# Approximate values from a learned model for materials that may not exist

ML-r²SCAN gives Cs2F20La3Sm3 in C2 an ε(0) of 10.6.